- Be2Ge3CN4 in #115: an ML model of a calculation of effective masses (r²SCAN on HSE06's structure, without spin-orbit coupling) ⟨mh*⟩ 0.78 m_e
- Rb3LiBr4 in #167: ML-r²SCAN+rVV10 mh 5.5 m_e
- Na3MoSe8F4 in #2: ML-r²SCAN+rVV10 mh 3.5 m_e
- PbSnO3 in #46: ML-DFT (r2SCAN) mh 1.75 m_e
- V2H35C24BrO3 in P4/nmm: ML-r²SCAN+rVV10 mh 19.0 m_e
- CsVO2(SO4) in #19: ML-DFT (r2SCAN) mh 19.2 m_e
- SmZnO2 in R-3m: ML-DFT (r2SCAN) mh 1.04 m_e
- C16H15BrF2O2 in #9: ML-r²SCAN+rVV10 mh 12.7 m_e
- CsLa7O8F6 in #9: ML-DFT (r2SCAN) mh 5.8 m_e
- Bi2NiInO6 in #7: ML-r²SCAN+U mh 5.5 m_e
- Rb2DyCl5 in Pnma: ML-r²SCAN+rVV10 mh 5.9 m_e
- Hg3I3Br2F in #2: ML-r²SCAN+rVV10 mh 1.80 m_e
- C27H29NO6S in #1: ML-r²SCAN+rVV10 mh 15.3 m_e
- KScO2 in #63: ML-DFT (r2SCAN) mh 2.28 m_e
- ZnC2H6 in #14: ML-r²SCAN+rVV10 mh 2.13 m_e
- Lu2Sc4V2Te8S3 in #1: ML-DFT (r2SCAN) mh 1.94 m_e
- SrCu10O6 in #14: ML-r²SCAN+U mh 3.5 m_e
- C12H16Br2YN4O2 in #2: ML-r²SCAN+rVV10 mh 8.5 m_e
- Ca2MgIn2O8·2H2O in #2: ML-r²SCAN+U mh 6.1 m_e
- RbAg2ICl2 in Pm: ML-r²SCAN+rVV10 mh 1.38 m_e
- Na2BiGaBr6 in #146: ML-r²SCAN+rVV10 mh 0.95 m_e
- Rb6SrBr8 in #225: ML-r²SCAN+rVV10 mh 7.2 m_e
- CaAg2Cl8 in #2: ML-DFT (r2SCAN) mh 3.4 m_e
- ScH2Cl in #166: ML-r²SCAN+rVV10 mh 0.235 m_e
- Ba4Ce2Co3PO13 in #36: ML-DFT (r2SCAN) mh 12.4 m_e
- Zn4In7Pb3I12Cl3 in #4: ML-r²SCAN+rVV10 mh 0.92 m_e
- Ca6Si2O in #14: ML-DFT (r2SCAN) mh 2.47 m_e
- C4H12BRbO12Be in #1: ML-r²SCAN+rVV10 mh 15.9 m_e
- Sr2FeTe3 in C2/c: ML-r²SCAN+U mh 3.16 m_e
- HfSn6O8 in #148: ML-DFT (r2SCAN) mh 0.99 m_e
- Li7BiSe2 in #101: ML-DFT (r2SCAN) mh 0.57 m_e
- CsTaO(SeO3)2 in #63: ML-r²SCAN+rVV10 mh 3.3 m_e